{"compound": "H14N5Pb9", "space_group": "P2_1", "method": "ML-r2SCAN+rVV10", "C12 [GPa]": 16}